# Values estimated by a neural network for known or invented materials

crystal & space group & functional & α_dir(589 nm) [per μm] \\
\hline
Re2CuF12 & P-1 & ML-r²SCAN+rVV10 shifted to the HSE06 gap & 2.2 \\